According to ML-r2SCAN+rVV10, Bi2Ge2Se5 (P-3m1) has a valence-band hole effective mass of 0.36 m_e.